Machine-learning estimates, not calculations

Q: What does estimated r2SCAN+rVV10 give for Ni₂B (101) on a Pd₄Se (100) substrate?
A: The W_sep is 3.69 J/m2.

Q: What does estimated r2SCAN+rVV10 give for Sb(0001) on Li3PO4(010) (lithiophosphate structure) (remark: this method failed a lab check: a work of adhesion's change between two substrates)?
A: The W_sep is 0.26 J/m2.